Surrogate-model predictions

Formula	Theory	Remark	Work per unit area to separate the interface into two free surfaces [J/m^2]
cubic ZrRh$_3$ (111)/hexagonal LaCu$_2$ (0001)	ML-r²SCAN+rVV10	-	3.45
tetragonal Bi$_2$O$_2$Se (103)/cubic SrZrO$_3$ (110)	ML-r²SCAN+rVV10	-	1.3
tetragonal YB$_4$ (100)/cubic NbIr$_3$ (110)	ML-r²SCAN+rVV10	-	4.36
orthorhombic YGe$_3$ (021)/cubic Si (110)	ML-r²SCAN+rVV10	this method failed a lab check: work of separation	2.05